# Predictions of a model fitted to DFT (not first-principles results)

ML-r2SCAN+rVV10 run on Fr2Rb3PdI2Br12Cl4 (space group #59), (001)-oriented surface finished: surface energy = 0.18 J/m2